README: all listed values are machine-learned estimates of what the stated method would give and should not be cited as calculations or measurements. Some random noise has been added.

The estimated r2SCAN data give the segregation energy (best interface site versus semiconductor bulk, negative values favour pile-up) for substitutional Sn at the interface of Ge(110) with an overlayer of ZrRh3 (remark: an idealized interface) as -0.8 eV.
System: Sb on the Si sublattice at the interface of SiGe(110) with an overlayer of Pd (fcc) (remark: an idealized interface); functional: estimated r2SCAN; segregation energy per dopant atom: about -1.1 eV.
The defect binding energy (pair and separate parts all uncharged, positive means bound) obtained with estimated HSE06 for zinc-blende ZnS containing a single Be atom replacing Zn and an interstitial Ag atom as nearest neighbours is 0.8 eV.
Estimated work of separation after relaxation for MnP-type PtSi(111) covered first with C at 10.5 atoms per nm² and then with Sn(100) (remark: not checked against measurements) (estimated r2SCAN): 1.0 J/m².
The value we adopt for the estimated HSE06 pair binding energy (energy of the isolated neutral defects minus that of the neutral pair) of the Si-on-Sb substitution with an interstitial Sc atom as its nearest neighbour in GaSb (F-43m) is 1.0 eV.
For a system consisting of YF3(010) (β-YF3 structure) coated with Rh(111), with B impurities at 1.3e15 cm⁻² at the boundary (remark: not checked against measurements), the estimated r2SCAN separation energy per unit area (after relaxation, impurity kept on the side that minimizes the energy) is 0.1 J/m2.
Density functional theory with estimated HSE06 puts the binding energy (drop in energy from two distant neutral defects to one neutral pair) for the nearest-neighbour configuration of the As-on-O substitution and an interstitial Ni atom in HfO2 (Pca21) at about 3.75 eV.
For Cd at a site normally held by Ge as a nearest neighbour of substitutional Cd on the Si site in SiGe, ordered as zinc blende (the real alloy is random) (remark: all defects neutral), the defect-defect binding energy at the estimated HSE06 level of theory is about 1.32 eV.
Checked the estimated HSE06 interstitial binding energy (relative to the existing neutral cluster and a distant neutral interstitial, positive if bound) for Ge containing one Cu atom in an interstitial position attached to a dopant-vacancy complex of composition Sn3V and got about 2.2 eV.
Checked the estimated HSE06 neutral-pair binding energy (positive when the pair is more stable than its separate neutral parts) for interstitial Ti immediately neighbouring an interstitial O atom in germanium and got 1.51 eV.
With exchange and correlation described by estimated HSE06, the binding energy (neutral pair relative to its separate neutral parts, positive if bound) for In0.5Ga0.5As, with In and Ga in alternate (001) planes (the real alloy is mostly random) with interstitial Al sitting right next to interstitial W is 1.3 eV.
